{"formula": "Ti3Ni3Pt2", "sg": "Pmmm", "xc": "ML-r²SCAN", "E_form [eV/atom]": -0.6}
{"formula": "SiGe (Ge fraction 0.5625)/SiGe (Ge fraction 0.65625) (substrate: Ge(001))", "xc": "ML-HSE06 with spin–orbit coupling", "remark": "this method failed a lab check", "conduction-band offset (Si0.34375Ge0.65625 minus Si0.4375Ge0.5625) [eV]": 0.1}
{"formula": "BaCa5O6", "sg": "C2/m", "case": "(111) surface, from the bulk band edges", "xc": "ML-r²SCAN", "IP [eV]": 3.8}
{"formula": "InGe2SbTe6", "sg": "R3", "xc": "ML-r2SCAN+rVV10", "CBM effective mass [m_0]": 0.3}
{"formula": "CdSe/In0.375Ga0.625As0.8125Sb0.1875 (substrate: ZnSe0.3125Te0.6875(110))", "xc": "ML-HSE06 with spin–orbit coupling", "remark": "this method failed a lab check", "conduction-band offset (In0.375Ga0.625As0.8125Sb0.1875 minus CdSe) [eV]": 0.0}
{"formula": "bilayer TaMnTe3", "xc": "ML-r2SCAN+rVV10", "remark": "this method failed a lab check", "work of adhesion (Wad) [J m-2]": 0.33}
{"formula": "Al2SiO5(001) covered by Rh(001)", "xc": "ML-r2SCAN+rVV10 with HSE06 band edges", "φBn [eV]": 3.9}
{"formula": "amorphous As3Ge12P13Sn72 alloy", "xc": "ML-r²SCAN", "remark": "a learned potential made the glass", "zero-frequency dielectric constant": 27}
{"formula": "AgCuAl2Te4", "sg": "I-4", "case": "at 300 kelvin", "xc": "ML-r²SCAN", "kL (no isotope scattering) [W/mK]": 4}
{"formula": "monolayer WSe2 on Cu(111)", "xc": "ML-r2SCAN+rVV10 with HSE06 band edges", "remark": "this method failed a lab check", "φBn [eV]": 0.6}
{"formula": "a-Ti0.58Si0.42OxNy (N/(N+O) = 0.34)", "xc": "ML-r²SCAN", "remark": "a learned potential made the glass", "estimated band gap Eg including band-tail states [eV]": 1.9}
{"formula": "Ti3AlC2 contact on c-BN(001)", "xc": "ML-r2SCAN with HSE06 band edges", "remark": "this method failed a lab check", "φBn [eV]": 2.3}
{"formula": "BiGaIr2S6", "sg": "P2_1/m", "case": "Cl(S) center", "xc": "ML-r2SCAN with HSE06 band edges", "remark": "further charges may be stable", "acceptor level (0/-) above Ev [eV]": 1.4}
{"formula": "Ni5Ge3(001)/BiGaO3(001)", "xc": "ML-r2SCAN+rVV10 with HSE06 band edges", "remark": "this method failed a lab check", "φBn [eV]": 0.7}
{"formula": "TiAl contact on ZnTe(110)", "xc": "ML-r²SCAN", "interfacial energy γ [J m-2]": 0.8}
{"formula": "Sn2IF3", "sg": "Cmcm", "xc": "ML-HSE", "clamped-ion dielectric permittivity ε(∞)": 4.3}